Estimates, from a fitted model

For each compound: ML-estimated linear expansion coefficient [10⁻⁶/K]; ML-estimated bulk modulus B [GPa]; ML-estimated ΔH_f [eV/at.]; ML-estimated volume per atom [Å^3]
Hf0.85Sr0.15, 8.6 77 -0.01 24.6
Sm2TiAl3, 12.0 77 -0.48 21.5
KCoO3, 29.0 33.8 -1.21 14.74
TaF2, 9.1 110 -2.29 12.96
GeZrF5.1Br0.9, 17.4 25.8 -2.94 18.04
Fe6Si3W2O21, 6.2 162 -2.18 11.39
YIrO4, 7.0 183 -2.17 11.89
NaAlGeO4 (Pna21, No. 33), 10.3 54 -2.58 13.63